All values below are estimates from a machine-learned model of what the named method would give, not calculations or measurements. Some random noise has been added.

Here the pair binding energy (neutral defects, isolated defects minus complex) for a $\mathrm{V_{Si}}$-$\mathrm{Zn_{Si}}$ pair in zinc-blende Si$_{0.5}$Ge$_{0.5}$ (F$\bar{4}$3m, no. 216, compositionally ordered alloy) is given by ML-predicted DFT-HSE06 as 1.4 eV.
We consider the complex formed when one vanadium atom in an interstitial position joins a complex of one vacancy and one C on adjoining lattice sites in silicon, for which the ML-predicted DFT-HSE06 incremental binding energy (separate cluster and interstitial minus the combined complex, all neutral) is about 4.3 eV.
For the H-Cd pair (H_i–Cd_Si) in Si-I, the ML-predicted DFT-HSE06 binding energy (positive if they attract) (between neutral defects) is 2.0 eV.
ML-predicted DFT-HSE06 binding energy E<sub>b</sub> (isolated defects minus complex) for neutral defects for a platinum–nitrogen defect pair (Pt<sub>Ge</sub>–N<sub>i</sub>) in germanium: about 1.04 eV.
Going by ML-predicted DFT-HSE06, the complex binding energy (positive means attraction) for neutral defects for a complex of a Pt substitutional on Ge and Ni at an interstitial site in zincblende SiGe (ordered alloy phase) should be about 1.5 eV.
Using ML-predicted DFT-HSE06, we find that the trapping energy (energy released when the neutral cluster binds one more neutral interstitial) for Zr at an interstitial site bound to a vacant site bordered by two Zn in substitutional positions in Ge (germanium) is about 2.4 eV.
For the Mn interstitial added to a vacancy whose nearest neighbours include four S in diamond cubic silicon, the trap binding energy (last interstitial only, all species neutral, positive if trapped) at the ML-predicted DFT-HSE06 level of theory is 0.7 eV.
For As on Ge's site next to interstitial Pt in diamond-cubic Ge (Fd-3m), we find the ML-predicted DFT-HSE06 binding energy of the complex (neutral pair from neutral constituents, isolated defects minus complex) to be about 0.5 eV.
The ML-predicted DFT-HSE06 result for the pair binding energy (neutral defects, energy cost of separating the pair) of Na in an interstitial position next to Fe in an interstitial position in diamond cubic silicon (Fd-3m) is 0.91 eV.
Using ML-predicted DFT-HSE06, we find that the pair binding energy (energy cost of separating the pair) for neutral pair from neutral constituents for a Se-on-Si substitution neighboring Hf in an interstitial position in zinc blende SiGe (F-43m, ordered alloy structure) is about 1.1 eV.
The binding energy (positive if they attract) (between neutral defects) for the Al-Al pair (Al_i–Al_i) in diamond cubic elemental silicon (No. 227), according to ML-predicted DFT-HSE06, is 1.08 eV.
If you need the binding energy E_b for neutral defects (> 0 is attractive) for P on Ge's site next to interstitial Na in diamond-cubic Ge (Fd-3m), ML-predicted DFT-HSE06 gives about 0.19 eV.
In ML-predicted DFT-HSE06, the complex binding energy (neutral defects, > 0 is attractive) associated with the Cr-In pair (Cr_i–In_Si) in zinc-blende SiGe (ordered arrangement of the alloy atoms) is 1.0 eV.
For In on Ge's site next to interstitial Zr in zinc-blende SiGe (F-43m, an ordered alloy), we find the ML-predicted DFT-HSE06 binding energy E_b (positive if bound) for neutral pair from neutral constituents to be 1.65 eV.
The ML-predicted DFT-HSE06 data give the stepwise interstitial binding energy for a single Fe interstitial attached to a vacant site bordered by two Sb in substitutional positions in Si-I (remark: all defects neutral) as 2.5 eV.
Note that the ML-predicted DFT-HSE06 association energy (neutral defects, energy cost of separating the pair) for V_Si-Pd_i in zinc-blende SiGe (ordered alloy) is 3.0 eV.
